{"compound": "tetragonal SnO(001)/TiO2(110) [P4_2/mnm] stack", "method": "ML-r²SCAN+rVV10", "remark": "this method failed a lab check", "work of separation (WoS) [J m⁻²]": 0.43}
{"compound": "Nb3Mo3Ge2", "space_group": "No. 155", "method": "ML-r2SCAN", "remark": "without LO-TO splitting", "highest Γ-point phonon frequency [1/cm]": 280}
{"compound": "Hf2Fe5Ga", "space_group": "No. 123", "system": "(113) face", "method": "ML-r2SCAN", "WF [eV]": 4.10}
{"compound": "hexagonal Hf2S(0001)/TaN(10-11) [P-62m] stack", "method": "ML-r²SCAN+rVV10", "remark": "this method failed a lab check", "work of separation (WoS) [J m⁻²]": 4.15}
{"compound": "SrAg2", "space_group": "I4/mmm", "system": "(110) surface", "method": "ML-r²SCAN+rVV10", "surface energy [J m⁻²]": 0.69}
{"compound": "Li5Fe5Cr2O12", "space_group": "No. 5", "system": "temperature: 300 K", "method": "ML-r²SCAN+U", "lattice thermal conductivity without isotope scattering [W m⁻¹ K⁻¹]": 6.6}
{"compound": "NbAu2/4H-SiC(000-1)", "method": "ML-r²SCAN with HSE06 band edges", "remark": "this method failed a lab check", "electron Schottky barrier [eV]": 1.54}
{"compound": "tetragonal WO3(001)/cubic BP(110) heterostructure", "method": "ML-r²SCAN+rVV10 with HSE06 band edges", "VBO (WO3 relative to BP) [eV]": -1.81}